| formula | space group | theory | estimated energy band gap [eV] |
|---|---|---|---|
| zinc vanadium oxide (ZnV2O4) | Cm, #8 | ML-HSE06 | 2.61 |
| tantalum niobium silicide (TaNb2Si2) | P4/mbm, #127 | ML-HSE06 | 0.00 |